Properties predicted by machine learning for known or invented materials:

Within ML-r2SCAN+U, Fe2Zr3O8 (C2/m) is found to have a shear elastic modulus of 44 GPa.
Within ML-r2SCAN+rVV10, P2Ir3S3Br13 (P2_1) is found to have a shear elastic modulus of 7 GPa.
Zr6Fe4Ni5Bi2Os (P-62m) was studied in ML-r2SCAN, where its shear elastic modulus equals 58 GPa.
BaSr2(PO4)2 (R-3m) was studied in ML-r2SCAN, where its shear elastic modulus equals 46 GPa.
Within ML-r2SCAN, PbTcSb (F-43m) is found to have a shear elastic modulus of 19 GPa.
Ca2Cu4Sn3Ge (P-4m2) was studied in ML-r2SCAN, where its shear elastic modulus equals 24 GPa.
Within ML-r2SCAN, Sr3SiN (Pm-3m) is found to have a shear elastic modulus of 32 GPa.
Within ML-r2SCAN, La2Ni3Al4Sn (R3m) is found to have a shear elastic modulus of 42 GPa.
Dy2LaSbO7 (R-3m) was studied in ML-r2SCAN+U, where its shear elastic modulus equals 92 GPa.
Al2V4Ru5Pd2Ag2 (I4/mmm) was studied in ML-r2SCAN, where its shear elastic modulus equals 79 GPa.
MgMoNi2Bi2 (I-42d) was studied in ML-r2SCAN, where its shear elastic modulus equals 51 GPa.
La2PbSe (I4_1/amd) was studied in ML-r2SCAN+rVV10, where its shear elastic modulus equals 33 GPa.